# Values estimated by a neural network for materials that may not exist

Formula, Space group, Functional, Predicted band gap [eV]
monoclinic BaSr3Ag, #9, ML-DFT (r2SCAN), 0.00
orthorhombic potassium tetrahydridozincate, #62, ML-DFT (r2SCAN), 4.72